Estimated by a model fitted to DFT

When Fm-3m Co(110) on Fd-3m Ca2Ta2O7(110) is calculated with surrogate r2SCAN+rVV10 (remark: this method failed a lab check: work of separation), the work of separation W_sep is 0.94 J/m2.

When the Tl (0001)–CaF₂ (111) (fluorite structure) interface is calculated with surrogate r2SCAN+rVV10 (remark: this method failed a lab check: a work of adhesion's change between two substrates), the work of separation W_sep is 0.34 J/m2.

We ran surrogate r2SCAN+rVV10 on a V₃Sb (100)/Re (0001) stack and found that its work of separation W_sep is 4.52 J/m2.

We ran surrogate r2SCAN+rVV10 on Fm-3m ScSb(100) on Fd-3m SrPd2(100) and found that its work of separation W_sep is 1.75 J/m2.

We ran surrogate r2SCAN+rVV10 on a Dy₂O₂Te (101)/ZrSe₂ (0001) stack and found that its work of separation W_sep is 0.54 J/m2.

We ran surrogate r2SCAN+rVV10 on Fm-3m LaH2(110) on Pm-3m SrTl(110) and found that its work of separation W_sep is 1.24 J/m2.

We ran surrogate r2SCAN+rVV10 on a Nb₂Se₉ (001)/CrN (100) stack and found that its work of separation W_sep is 0.71 J/m2.

We ran surrogate r2SCAN+rVV10 on an Ir₂Si (001)/LaCuO₃ (10-14) stack and found that its work of separation W_sep is 3.04 J/m2.

When Pnma Pt2Ge3(100) on Pm-3m SrMg(110) is calculated with surrogate r2SCAN+rVV10, the work of separation W_sep is 2.52 J/m2.

When the Cr (110)–Sr-terminated SrZrO₃ (101) (orthorhombic perovskite structure) interface is calculated with surrogate r2SCAN+rVV10 (remark: this method failed a lab check: a work of adhesion's change between two substrates), the work of separation W_sep is 1.56 J/m2.

When Im-3m Fe(100) on Pnma TlF3(101) is calculated with surrogate r2SCAN+rVV10 (remark: this method failed a lab check: work of separation), the work of separation W_sep is 3.28 J/m2.

We ran surrogate r2SCAN+rVV10 on a SrMoO₄ (101)/SrWO₄ (112) stack and found that its work of separation W_sep is 0.67 J/m2.

When a V (100)/KZnF₃ (110) stack is calculated with surrogate r2SCAN+rVV10 (remark: this method failed a lab check: work of separation), the work of separation W_sep is 1.43 J/m2.

We ran surrogate r2SCAN+rVV10 on a Ta₃Al₂C (100)/TaMoN (001) stack and found that its work of separation W_sep is 2.92 J/m2.

When a CuS₂ (100)/Co₂MnGa (110) stack is calculated with surrogate r2SCAN+rVV10, the work of separation W_sep is 2.35 J/m2.

We ran surrogate r2SCAN+rVV10 on a Ge₂ON₂ (110)/AlO₂H (100) stack and found that its work of separation W_sep is 0.77 J/m2.